Estimated by a model fitted to DFT

A nearest-neighbor pair of a Lu_Hf substitution and Be substituting for Hf in monoclinic HfO2 was studied in ML-predicted HSE06 (remark: shallow levels aren't counted), where its transition level above valence band (+1/0) equals 0.61 eV.